| Formula | Symmetry | Functional | Estimated band gap [eV] |
|---|---|---|---|
| Zn2Lu2O5 | Pna21 | ML-r2SCAN+U | 2.6 |